Rough figures, taken from calculations and perturbed at random

[approximate HSE06] wurtzite GaN, 1NN complex of one Be atom in place of a host Ga atom with the Mg_Ga substitutional defect (remark: the host may rearrange around Be_Ga–Mg_Ga(+1)): fixed-charge binding energy (q = +1) = 0.73 eV
[approximate HSE06] 3C-SiC (space group F-43m), missing Si atom paired with a V_Si vacancy (remark: v_Si–v_Si(0) can rearrange into a lower defect; v_Si can rearrange into a lower defect): E_B (neutral) = 0.31 eV